These calculated values have been blurred a little, so none is exact

Compound  Space group  System  Theory  Remark  Result
bixbyite In2O3  -  aluminum on the indium site next to zirconium at an indium site  approximate HSE06  -  charge-neutral pair binding energy 0.15 eV
Y3Al5O12  Ia-3d  interstitially diffusing Si carrying total charge +2, garnet  approximate r2SCAN  1 of the search's elastic bands or relaxations gave no result, which could hide a lower path; In r2SCAN a form with the displaced host atom further from the guest, or the host further rearranged, lies up to 0.4 eV below the lowest compact form  diffusion barrier (in all three dimensions) 1.09 eV
beta-Ga2O3  -  complex of aluminum substituting for gallium and indium in place of one gallium atom  approximate HSE06  -  binding energy with pair and constituents neutral -0.21 eV
cubic InP  F-43m  substitutional Si on the In site immediately neighbouring one O atom in place of a host P atom  approximate HSE06  -  stabilization energy of the pair in O_P(0) + Si_In(+1) + e⁻ → O_P–Si_In(0) 1.15 eV
rock-salt MgO  -  B_Mg-Ti_Mg pair  approximate HSE06  B_Mg–Ti_Mg can rearrange into a lower defect  binding energy associated with B_Mg(+1) + Ti_Mg(+2) → B_Mg–Ti_Mg(+3) 0.05 eV
polar orthorhombic HfO2  -  complex of fluorine on the oxygen site and strontium at a hafnium site  approximate HSE06  -  binding energy (positive if they attract) (F_O(-1) + Sr_Hf(-2) → F_O–Sr_Hf(-3)) 0.39 eV
zinc-blende SiC  -  Al_Si-V_C pair  approximate HSE06  -  +1/0 level below the conduction band minimum 0.34 eV
silicon  -  extra, interstitial Cu atom  approximate HSE06  -  +1/0 level below the conduction band minimum 0.19 eV
rutile TiO2  P42/mnm  F on O's site next to Nb on Ti's site  approximate HSE06  sensitive to the host's soft mode  binding energy (positive if they attract) (Fermi level at the host's own trapped electron's level) -0.19 eV
monoclinic ZrO2  -  Cl on O's site next to interstitial H  approximate HSE06  the host may rearrange around Cl_O(+3)  binding energy (Fermi level at the host's own trapped hole's level) -0.5 eV
wurtzite GaN  -  Cd substituting for Ga paired with Fe at a Ga site  approximate HSE06  -  binding energy of the pair in charge state +1 0.02 eV
HfZrO4  Pc  aluminum atom occupying a zirconium site next to carbon substituting for oxygen, an ordered alloy  approximate HSE06  the host may rearrange around Al_Zr–C_O(+5); Al_Zr–C_O(+5) may not be converged; the host may rearrange around C_O(+6); C_O(+6) may not be converged  energy released by the reaction Al_Zr(-1) + C_O(+6) → Al_Zr–C_O(+5) 2.44 eV